Estimates from a network trained on simulations for real and hypothetical materials (not simulated directly).

formula  symmetry  case  method  remark  result
Cr3CaN  Pm-3m  neutral N vacancy, N-rich  ML-PBEsol  -  formation enthalpy 3.40 eV
TiCu2Te4 bilayer  -  -  ML-r2SCAN+rVV10  this method failed a lab check  work of adhesion (W_ad) 0.369 J/m^2
InxAl1−xAs (x = 0.5)/In0.25Al0.5625Ga0.1875As0.4375Sb0.5625 heterojunction on InP(001)  -  -  ML-HSE06 + spin-orbit coupling  this method failed a lab check  valence-band edge of In0.5Al0.5As above that of In0.25Al0.5625Ga0.1875As0.4375Sb0.5625 -0.61 eV
SnTe(111) [Fm-3m] covered by SrMg2Sb2(0001) [P-3m1]  -  -  ML-r2SCAN+rVV10 with HSE06 band edges  -  valence-band edge of SrMg2Sb2 above that of SnTe -0.41 eV
KRb2NbS2O2  P-1  -  ML-HSE06  -  estimated electronic band gap 4.21 eV
BaMg3Mn2Te6  P2/m, monoclinic  -  ML-GW (G0W0 from r2SCAN)  -  estimated electronic band gap 1.96 eV
In0.5625Al0.4375As0.6875Sb0.3125/Hg0.625Cd0.375S0.25Se0.75 on InP(001)  -  -  ML-HSE06 + spin-orbit coupling  this method failed a lab check  conduction-band edge of Hg0.625Cd0.375S0.25Se0.75 above that of In0.5625Al0.4375As0.6875Sb0.3125 -1.12 eV
TiMn2Rh(0 1 0) surface  Cmcm, orthorhombic  -  ML-r2SCAN+rVV10  -  work function φ 4.30 eV
Mg3Rh2Zn4  C2/m  -  ML-r2SCAN  -  rigidity modulus 39.2 GPa
SrCaFe3CuSb2As2  R-3m  -  ML-r2SCAN  -  bare plasma frequency ω_pl 1.93 eV
Y2FeZnC  P4/mmm, tetragonal  neutral C vacancy (VC), C-rich  ML-r2SCAN  -  formation enthalpy 1.92 eV
As2Te3(001) [C2/m] covered by Na4OI2(001) [I4/mmm]  -  -  ML-r2SCAN+rVV10 with HSE06 band edges  -  valence-band edge of Na4OI2 above that of As2Te3 -0.80 eV
P2O5  Pnma, orthorhombic  N substituting for O (NO), in the growth that favours it most  ML-r2SCAN+rVV10 with HSE06 band edges  further charges may be stable  defect formation energy at mid-gap 0.90 eV
TlDy(CO3)2  C2/c  (11-1) surface  ML-r2SCAN  -  specific surface energy 0.43 J/m^2
HfRh on GaN(000-1)  -  -  ML-r2SCAN with HSE06 band edges  this method failed a lab check  Φ_Bn 0.75 eV
Li2BeSiO4  Pca21, orthorhombic  -  ML-r2SCAN  -  bulk modulus 114 GPa